Q: What does ML-r2SCAN+rVV10 with HSE06 band edges give for P-4m2 AlGaAs2(100) [zincblende (110)] on I-42d CuGaS2(110)?
A: The valence band discontinuity ΔE<sub>v</sub> (positive if higher in AlGaAs<sub>2</sub>) is 0.52 eV.